Estimated by a model fitted to DFT

ML-predicted HSE06 predicts that the Se_O-Si_Al pair in α-Al2O3 (remark: shallow levels aren't counted) has a +2/+1 charge-state transition energy above the VBM of 1.31 eV.
surrogate HSE06 gives the 1NN complex of the Si-on-O substitution with one Al atom in place of a host La atom in hexagonal La2O3 [P-3m1] (remark: shallow levels aren't counted) a ε(-1/-2) referenced to the valence band edge of 3.75 eV.
ML-estimated HSE06 gives the nearest-neighbour configuration of a single I atom replacing N and the As_Si substitutional defect in β-Si3N4 (remark: shallow levels aren't counted) a thermodynamic charge transition level (+3/+1) from the valence band of 1.64 eV.
surrogate HSE06 predicts that the V_Ga-Be_i pair in zinc-blende GaP [F-43m] (remark: shallow levels aren't counted) has a (0/-1) level measured from the valence band maximum of 0.24 eV.
estimated HSE06 predicts that a single Mn interstitial and an extra Cr atom between lattice sites side by side in c-Si (remark: shallow levels aren't counted) has a transition level above valence band (+2/+1) of 0.37 eV.
ML-predicted HSE06 predicts that Y occupying one Si site in the first coordination shell of the Na interstitial in α-quartz SiO2 (remark: shallow levels aren't counted) has a ε(+1/0) − E_V of 1.23 eV.
ML-HSE06 gives the C_O-V_Zr complex in monoclinic ZrO2 (remark: shallow levels aren't counted) a transition level above valence band (-1/-2) of 4 eV.
ML-HSE06 gives Cu on C's site next to Sc on Si's site in 4H-SiC (remark: shallow levels aren't counted) a transition level for +3/+2 relative to the VBM of 0.03 eV.